Machine-learning estimates, not calculations

We ran ML-predicted r2SCAN+rVV10 on cubic FeNi<sub>3</sub> (100)/β′-NbRu (101) and found that its work of separation W<sub>sep</sub> is 5 J m⁻².
When L12 HfIr<sub>3</sub> (111)/cubic Na<sub>2</sub>Se (110) is calculated with ML-predicted r2SCAN+rVV10 (remark: this method failed a lab check: work of separation), the work of separation W<sub>sep</sub> is 1.3 J m⁻².
We ran ML-predicted r2SCAN+rVV10 on orthorhombic PdSi (011)/tetragonal AgAuF<sub>4</sub> (100) (remark: this method failed a lab check: work of separation) and found that its work of separation W<sub>sep</sub> is 2.8 J m⁻².
We ran ML-predicted r2SCAN+rVV10 on fcc Co (110)/cubic Co<sub>2</sub>MnSi (111) and found that its work of separation W<sub>sep</sub> is 5.1 J m⁻².